Machine-learning estimates for known or invented materials

ML-r2SCAN+rVV10 run on Pt (001)/La2SiO5 (100) (X1 oxyorthosilicate type) interface (remark: this method failed a lab check) finished: work of adhesion (lesser of the work of separation and twice the metal surface energy) = 1.29 J/m²
ML-r2SCAN+SOC run on TaAlSF6 (P21/m) finished: conduction-band spin splitting Δ_c = 0.0 meV
ML-r2SCAN run on YPt8Ge3 (R3m) finished: SOC-corrected cohesive energy = 5.23 eV atom⁻¹
ML-r2SCAN run on CaF7VZn (P2_1/c) finished: elastic constant C44 = 35.4 GPa
ML-r2SCAN run on Al11Li16Sn5 (P-4m2) finished: cell volume per atom = 17.4 Å^3/atom
ML-r2SCAN+rVV10 run on C12H14F4O4 (P-1) finished: gap to the next-higher conduction band = 0.22 eV
ML-r2SCAN run on P6Rh7Sc4 (Im-3m), (321) slab finished: directionally averaged tensile surface stress = 1.87 N/m
ML-r2SCAN run on Cu2GaSi4Zr (P4mm) finished: Im ε_inter at ħω = 5 eV = 11.4